ML estimates for materials that may not exist (not calculations):

- interface of InGaAs (68.75% In) with GaAs0.625P0.0625Sb0.3125, strained to GaP0.375Sb0.625 (001): ML-HSE06 + spin-orbit coupling (remark: this method failed a lab check) electron barrier from the first layer into the second 0.5 eV
- α-CdP2(110)/rhombohedral NaYS2(0001), coincidence cell 2: ML-r²SCAN+rVV10 with HSE06 band edges valence offset (film less substrate) 1.1 eV
- Co5Ge2 (No. 12): ML-r2SCAN (remark: without LO-TO splitting) highest zone-center phonon frequency 286 cm-1
- P3MgIn2 (No. 164): ML-r2SCAN plasma frequency 3.7 eV
- C4H8ClF2NO2 (No. 14), (010) face: ML-r2SCAN ionization energy 6.8 eV
- two-layer VIrTe4: ML-r²SCAN+rVV10 (remark: this method failed a lab check) work of separation 0.41 J/m²
- gallium(II) oxide (No. 225), neutral O-site vacancy (V_O), O-rich chemical potentials: ML-r2SCAN formation energy 4.0 eV
- monolayer GeS/Ru(10-10) interface: ML-r²SCAN+rVV10 unrelaxed work of separation 3.8 J/m²